Rough figures, taken from calculations and perturbed at random

approximate HSE run on 2H-WSe2 [#194], Nb–vacancy complex (Nb_W–V_Se) finished: E_b (positive = bound) for neutral pair from neutral constituents = 0.27 eV
approximate r²SCAN run on cubic GaP [#216], Sb hopping between interstitial positions, zinc-blende, charge state -1 finished: migration barrier for 3D percolation = 1.59 eV
approximate r²SCAN run on trigonal SiO2 [#154], Sn hopping between interstitial positions, α-quartz, charge state +2 (remark: The lowest form's or the saddle's largest moves, in the smaller cell and then in HSE06, add up to over 0.8 Å, so HSE06's value is less sure) finished: E_m along [0 0 1] = 0.1 eV
approximate HSE run on 2H-AlN, Ca–vacancy complex (Ca_Al–V_Al) (remark: the host may rearrange around Ca_Al–v_Al(-1); Ca_Al–v_Al can rearrange into a lower defect) finished: (-/2-) charge transition level above the VBM = 2.95 eV
approximate HSE run on zinc-blende GaAs [F-43m], In on Ga's site next to Se on As's site finished: E_b (positive = bound) for Fermi energy at the valence band edge = -0.43 eV
approximate r²SCAN run on trigonal GeO2 [#152], He hopping between interstitial positions, α-quartz, charge state 0 finished: E_m along [0 0 1] = 0.2 eV
approximate HSE run on monoclinic HfO2, F–Si complex (F_O–Si_Hf) (remark: some electrons of Si_Hf(-2) may be the host's own) finished: E_b (positive = bound) for Fermi energy at the conduction band edge = 0.58 eV
approximate HSE run on 4H-SiC, Sc–Sc complex (Sc_Si–Sc_Si) finished: E_b (positive = bound) for Sc_Si[-] + Sc_Si[-] -> (Sc_Si-Sc_Si)[2-] = -0.5 eV
approximate r²SCAN run on Ag [Fm-3m], Mn migration by the vacancy mechanism, fcc, on Ag's site, paired with a vacancy of Ag finished: migration barrier for 3D percolation = 0.45 eV
approximate HSE run on wurtzite GaN, Cd–Cd complex (Cd_Ga–Cd_Ga) finished: (-/2-) charge transition level below the CBM = 1.43 eV
approximate HSE run on monoclinic Ga2O3, Fe–Li complex (Fe_Ga–Li_i) finished: (2+/+) charge transition level above the VBM = 0.06 eV
approximate HSE run on anatase (TiO2), vacancy–H complex (V_O–H_i) (remark: the atom fills the vacancy) finished: E_b (positive = bound) for V_O[2+] + H_i[+] + 2 e⁻ -> (V_O-H_i)[+] = 0.9 eV